Rough figures, taken from calculations and perturbed at random.

Q: What is the approximate HSE06 migration barrier Em in the [1 -1 0] direction for Sb migration by the interstitial mechanism in SnO2 (P42/mnm, rutile, charge +3)? A: 1.12 eV.
Approximate HSE06 puts the migration energy (Em) for three-dimensional transport for diffusion of Si-site Te via Si vacancies in 3C-silicon carbide (+1 charge state, unpaired electrons: 1) at 6.51 eV.
Result for interstitial Zr diffusion in rutile germanium dioxide (+4 charge state) (remark: In r2SCAN a form with the displaced host atom further from the guest, or the host further rearranged, lies up to 0.6 eV below the lowest compact form), approximate HSE06 level, migration energy (Em) for three-dimensional transport: 2.4 eV.
Our approximate HSE06 estimate of the migration energy (Em) for three-dimensional transport for Cu migration by the interstitial mechanism in Sc2O3 (Ia-3, bixbyite, charge +2, unpaired electrons: 1) is about 0.76 eV.
We report the approximate r2SCAN migration energy (Em) for three-dimensional transport for interstitial B diffusion in α-quartz silica (-1 charge state) (remark: The r2SCAN search in the smaller supercell gave a path whose top lies 0.4 eV above this path's highest saddle in that same cell) as about 2.8 eV.
For interstitial Zn diffusion in tetragonal tin monoxide (+2 charge state), we find the approximate r2SCAN barrier to migration along the (0 0 1) plane to be 1.0 eV.
If approximate r2SCAN is used for diffusion of S-site N via S vacancies in bulk 2H-tungsten disulfide (-1 charge state), the resulting barrier to migration along the (0 0 1) plane is 2.95 eV.
The table lists the approximate r2SCAN migration energy (Em) for three-dimensional transport for interstitial Sb diffusion in zinc-blende ZnSe (+1 charge state) as about 0.99 eV.
Note on In migration by the vacancy mechanism in ZnTe (F-43m, zinc-blende, on Zn's site, paired with a vacancy of Zn, charge -1): migration energy (Em) for three-dimensional transport with approximate r2SCAN is about 1.5 eV.
Note that the approximate HSE06 migration energy (Em) for three-dimensional transport for interstitial Al diffusion in diamond-cubic carbon (+3 charge state) is 2.32 eV.
When Zr migration by the interstitial mechanism in HfSiO4 (I41/amd, zircon-type, charge +4) is treated with approximate r2SCAN, the migration barrier Em in the [0 0 1] direction is about 1.36 eV.
The approximate r2SCAN functional places the migration energy (Em) for three-dimensional transport for diffusion of In-site Mg via In vacancies in bixbyite indium oxide (-4 charge state) (remark: The guest and the vacancy have formal charges of one sign, so they may repel, and be kept together only by the definition) at about 1.77 eV.
